Surrogate-model predictions

{"formula": "h-BN", "case": "complex of F on the N site and substitutional Ga on the B sublattice", "xc": "ML-HSE06", "binding energy (positive if they attract) (F_N(-1) + Ga_B(-1) → F_N–Ga_B(-2)) [eV]": 3.16}
{"formula": "monoclinic HfO2", "case": "Re_Hf substitutional defect with one Mg atom in place of a host Hf atom as its nearest neighbour", "xc": "ML-HSE06", "reaction energy gain for Mg_Hf(-2) + Re_Hf(-1) → Mg_Hf–Re_Hf(-3) [eV]": -0.27}
{"formula": "4H-SiC", "case": "As-on-C substitution directly beside the V_Si defect", "xc": "surrogate HSE06", "binding energy for As_C(+1) + v_Si(0) → As_C–v_Si(+1) [eV]": 2.16}
{"formula": "HfZrO4", "sg": "Pc", "case": "Cu on the Hf sublattice adjacent to substitutional Al on the Hf site, an ordered alloy", "xc": "ML-HSE06", "binding energy of the complex formed via Al_Hf(-1) + Cu_Hf(-2) → Al_Hf–Cu_Hf(-3) [eV]": 0.21}
{"formula": "monoclinic ZrO2", "case": "F-on-O substitution immediately neighbouring O at an interstitial site", "xc": "ML-estimated HSE06", "binding energy (positive if they attract) (Fermi level at the host's own trapped hole's level) [eV]": -0.98}
{"formula": "cuprite Cu2O", "case": "complex of a P_O substitution and an extra, interstitial Cu atom", "xc": "ML-estimated HSE06", "pair binding energy at total charge +1 [eV]": 0.79}
{"formula": "diamond cubic Si", "sg": "Fd-3m", "case": "complex of Ge substituting for Si and a Mn interstitial", "xc": "surrogate HSE06", "binding energy (positive if they attract) (between neutral defects) [eV]": 0.02}
{"formula": "α-quartz SiO2", "sg": "P3221", "case": "interstitial Cu next to interstitial Li", "xc": "ML-estimated HSE06", "binding energy (positive if they attract) (Cu_i(+1) + Li_i(+1) → Cu_i–Li_i(+2)) [eV]": -0.99}
{"formula": "β-Ga2O3", "sg": "C2/m", "case": "Nb_Ga substitution paired with an extra, interstitial Ga atom", "xc": "ML-HSE06", "binding energy with the Fermi level at mid-gap [eV]": -1.44}
{"formula": "zinc-blende AlAs", "case": "Al_i-Co_i complex", "xc": "surrogate HSE06", "pair binding energy (Al_i(+1) + Co_i(0) + e⁻ → Al_i–Co_i(0)) [eV]": 0.55}
{"formula": "Ge-I", "case": "nearest-neighbour pair of N on the Ge sublattice and Bi substituting for Ge", "xc": "ML-estimated HSE06", "E_B (neutral) [eV]": 1.69}
{"formula": "zinc-blende InP", "case": "Cl on P's site next to interstitial Be", "xc": "estimated HSE06", "energy lowering upon pairing, Cl_P(0) + Be_i(+2) → Cl_P–Be_i(+2) [eV]": 0.47}
{"formula": "corundum (Al2O3)", "case": "single Mn atom replacing Al paired with substitutional C on the O site at nearest-neighbour distance", "xc": "estimated HSE06", "pair binding energy for a Fermi level at the conduction band's bottom [eV]": -0.91}
{"formula": "bulk 2H-MoS2", "case": "nearest-neighbour configuration of Li at a site normally held by Mo and an empty S lattice site", "xc": "ML-predicted HSE06", "stabilization energy of the pair in Li_Mo(-2) + v_S(0) → Li_Mo–v_S(-2) [eV]": 1.24}
{"formula": "cubic Sc2O3", "sg": "Ia-3", "case": "Ag_Sc-Li_i complex", "xc": "ML-estimated HSE06", "binding energy (positive if they attract) (between neutral defects) [eV]": 4.85}
{"formula": "crystalline InGaZnO4, with Ga and Zn ordered in rows", "case": "Li_Zn-Zr_Ga pair", "xc": "ML-estimated HSE06", "binding energy (positive if they attract) (between neutral defects) [eV]": 2.9}